Machine-learning estimates, not calculations

ML-HSE06 hybrid DFT gives Ga-site Si next to C at an interstitial site in wurtzite GaN (P6_3mc) a pairing energy (positive means attraction) for Fermi energy at the conduction band edge of 1.05 eV.